| compound | functional | remark | static dielectric constant ε0 |
|---|---|---|---|
| a-Si-B-Al-O-N (cation ratio Si:B:Al = 70:26:4, N/(N+O) = 0.42) | ML-r2SCAN meta-GGA | a learned potential made the glass | 5.31 |
| a-HfAlTiOx (Hf:Al:Ti = 50:34:16) | ML-r2SCAN meta-GGA | a learned potential made the glass | 16.8 |
| a-InSiZnOx (In:Si:Zn = 50:37:13) | ML-r2SCAN meta-GGA | a learned potential made the glass | 10.7 |
| a-TiTaAlOx (Ti:Ta:Al = 70:15:15) | ML-r2SCAN meta-GGA | a learned potential made the glass | 24.3 |
| amorphous silicon strontium aluminum oxide (Sr/(Si+Sr+Al) = 0.12, Al/(Si+Sr+Al) = 0.09) | ML-r2SCAN meta-GGA | a learned potential made the glass | 5.28 |
| amorphous Ge41In20Se39 | ML-r2SCAN meta-GGA | a learned potential made the glass | 26.0 |
| a-Ge–Sb–Te–Se (13 at.% Ge, 3 at.% Sb, 67 at.% Te and 17 at.% Se) | ML-r2SCAN meta-GGA | a learned potential made the glass | 26.8 |
| a-Pb–Ge–Se (23 at.% Pb, 42 at.% Ge and 35 at.% Se) | ML-r2SCAN meta-GGA | a learned potential made the glass | 29.1 |
| a-AlMgZrOx (Al:Mg:Zr = 60:27:13) | ML-r2SCAN meta-GGA | a learned potential made the glass | 10.7 |
| amorphous Ti89Zr11 oxynitride with 87% N | ML-r2SCAN meta-GGA | a learned potential made the glass | 34.3 |
| amorphous As47Ga20Se33 | ML-r2SCAN meta-GGA | a learned potential made the glass | 14.4 |
| a-Si-Zn-Zr-O-N (cation ratio Si:Zn:Zr = 77:17:6, N/(N+O) = 0.05) | ML-r2SCAN meta-GGA | a learned potential made the glass | 5.49 |
| amorphous In65Zn19Sn16 oxide | ML-r2SCAN meta-GGA | a learned potential made the glass | 15.7 |
| a-Zn-Ga-In-O (cation ratio Zn:Ga:In = 50:45:5) | ML-r2SCAN meta-GGA | a learned potential made the glass | 12.2 |
| a-Si-Al-O-N (cation ratio Si:Al = 63:37, N/(N+O) = 0.23) | ML-r2SCAN meta-GGA | a learned potential made the glass | 6.40 |
| a-LaZrAlOx (La:Zr:Al = 68:22:10) | ML-r2SCAN meta-GGA | a learned potential made the glass | 24.4 |
| amorphous Ga79Ag21 oxide | ML-r2SCAN meta-GGA | a learned potential made the glass | 12.2 |
| amorphous Ta63Si28Al9 oxide | ML-r2SCAN meta-GGA | a learned potential made the glass | 11.2 |
| amorphous Si55Hf45 oxide | ML-r2SCAN meta-GGA | a learned potential made the glass | 8.3 |
| a-TiPInOx (Ti:P:In = 56:34:10) | ML-r2SCAN meta-GGA | a learned potential made the glass | 15.2 |
| a-HfLaMgOx (Hf:La:Mg = 61:24:15) | ML-r2SCAN meta-GGA | a learned potential made the glass | 20.0 |
| amorphous La60Ti32Al5Hf3 oxide | ML-r2SCAN meta-GGA | a learned potential made the glass | 23.6 |
| a-Al-Si-La-Ca-O-N (cation ratio Al:Si:La:Ca = 40:27:26:7, N/(N+O) = 0.17) | ML-r2SCAN meta-GGA | a learned potential made the glass | 12.7 |
| a-Si-Zr-O-N (cation ratio Si:Zr = 74:26, N/(N+O) = 0.22) | ML-r2SCAN meta-GGA | a learned potential made the glass | 8.0 |
| amorphous Al46Si25Ge22B7 oxide | ML-r2SCAN meta-GGA | a learned potential made the glass | 6.32 |
| a-InSnZnGaOx (In:Sn:Zn:Ga = 54:27:12:7) | ML-r2SCAN meta-GGA | a learned potential made the glass | 15.4 |
| a-ZrSnWOx (Zr:Sn:W = 63:29:8) | ML-r2SCAN meta-GGA | a learned potential made the glass | 19.4 |
| a-TeTaOx (Te:Ta = 65:35) | ML-r2SCAN meta-GGA | a learned potential made the glass | 22.5 |
| a-HfTaSiOx (Hf:Ta:Si = 44:29:27) | ML-r2SCAN meta-GGA | a learned potential made the glass | 12.6 |
| a-ZrYTaOx (Zr:Y:Ta = 69:20:11) | ML-r2SCAN meta-GGA | a learned potential made the glass | 22.8 |
| a-Hf–H (76 at.% Hf and 24 at.% H, ρ = 1.720 g/cm³) | ML-r2SCAN meta-GGA | a learned potential made the glass | 15.5 |
| amorphous Si67La19Hf14 oxide | ML-r2SCAN meta-GGA | a learned potential made the glass | 8.6 |